tetragonal Sn7Se8 (P4/mmm), (001) face | ML-r2SCAN+rVV10 | work function 4.7 eV
tetragonal Ag2Pt4IrCa (P4/mmm), (112) face | ML-r²SCAN | work function 4.4 eV